Estimated by a model fitted to DFT

At the ML-r2SCAN+rVV10 level, F-43m NiMnSb(111) on Pm-3n Nb3Te(111) shows a work of separation (WoS) of 3.6 J m-2.
According to ML-r2SCAN+rVV10, Fm-3m ThSe(100) on P-421m BaS3(100) (remark: this method failed a lab check: work of separation) has a work of separation (WoS) of 2 J m-2.
At the ML-r2SCAN+rVV10 level, the pyrite-type PdAs2(111)/bcc Cs(111) interface shows a work of separation (WoS) of 1.26 J m-2.
At the ML-r2SCAN+rVV10 level, the cubic CoSi2(110)/TaN(10-10) [P-62m] interface shows a work of separation (WoS) of 3.68 J m-2.